Estimated by a model fitted to DFT

surrogate r2SCAN+rVV10 run on tetragonal MoO₂(001)/hexagonal Nb₃Se₄(101̄0) junction finished: work of separation W_sep = 1.57 J/m²
surrogate r2SCAN+rVV10 run on rhombohedral KLaO₂(101̄4)/scheelite CaWO₄(001) junction finished: work of separation W_sep = 0.78 J/m²